Predictions of a model fitted to DFT (not calculations)

With ML-r2SCAN+rVV10, we obtain for amorphous GeSbTeSe (atomic ratio Ge:Sb:Te:Se = 27:27:13:33) (remark: a learned potential made the glass) a volumetric mass density of 5.3 g/cm3.
With ML-r2SCAN with HSE06 band edges, we obtain for Ni on H's site in Al(OH)3 (P212121) (in the growth that favours it most) (remark: further charges may be stable) a formation energy ΔE_f with the Fermi level at the center of the bandgap of 1.8 eV.
Calculations on Sr3Bi5 (Fdd2) with ML-r2SCAN+rVV10 yield a bare plasma frequency ω_pl of 2.5 eV.
Calculations on Nb3Ir on Si(111) with ML-r²SCAN yield an interfacial energy γ of 0.2 J m⁻².